Machine-learning estimates, not calculations

ML-r2SCAN+rVV10 gives an orthorhombic RuB2(100)/rhombohedral RbErS2(0001) stack (remark: this method failed a lab check: work of separation) a work of separation of 0.37 J/m^2.

ML-r2SCAN+rVV10 predicts that a cubic HfO2(110)/cubic C(110) stack has a work of separation of 1.59 J/m^2.

ML-r2SCAN+rVV10 gives R3m NiS(10-11) on I4/mmm NbGa3(112) a work of separation of 1.98 J/m^2.

ML-r2SCAN+rVV10 predicts that Fd-3m LaRh2(111) on Fddd TiSi2(001) has a work of separation of 3.06 J/m^2.

ML-r2SCAN+rVV10 predicts that P63/mmc WB2(0001) on P4/mmm NbRu(111) has a work of separation of 5.07 J/m^2.

ML-r2SCAN+rVV10 predicts that Pnma NiGe(001) on P-6m2 LiPd(10-10) has a work of separation of 2.85 J/m^2.

ML-r2SCAN+rVV10 gives an α-Ta(110)/orthorhombic Y3Ge5(001) stack a work of separation of 3.3 J/m^2.

ML-r2SCAN+rVV10 predicts that a hexagonal WS2(0001)/tetragonal ZnGeAs2(101) stack has a work of separation of 0.22 J/m^2.

ML-r2SCAN+rVV10 gives a hexagonal Zr(0001)/cubic Rb2O(111) stack (remark: this method failed a lab check: work of separation) a work of separation of 0.54 J/m^2.

ML-r2SCAN+rVV10 predicts that a hexagonal WC(10-11)/WC-type ZrTe(10-10) stack has a work of separation of 1.68 J/m^2.

ML-r2SCAN+rVV10 predicts that an orthorhombic BaMgF4(010)/orthorhombic Sr2SnS4(010) stack has a work of separation of 0.65 J/m^2.

ML-r2SCAN+rVV10 predicts that an orthorhombic Ir2Si(001)/α-Li3N(10-10) stack (remark: this method failed a lab check: work of separation) has a work of separation of 1.86 J/m^2.